Learned estimates of DFT results for known or invented materials:

We ran ML-r2SCAN+rVV10 with HSE06 band edges on NbB2 (11-20) on a ScF3 (110) substrate (remark: this method failed a lab check) and found that its electron barrier is 2.33 eV.